Estimates, from a fitted model

For each compound: ML-estimated band gap [eV]; ML-estimated volume per atom [Å³/atom]
CsAlS3 is 3.2 28.9
SrMnGeSe₄ is 2.0 27.0
monoclinic Pb₂TeSe₅ (C2/m, no. 12) is 0.8 27.6
Bi₄Se₉Zn₃ is 0.8 26.2
orthorhombic RbLa₂CuS₄ (Cmcm, no. 63) is 2.2 25.9
NaAlS₃ is 3.1 22.7
CaNb₂Cs₂Se₁₁ is 1.4 30.3
Mg₁.₂Zn₁.₈As₂ is 1.2 19.70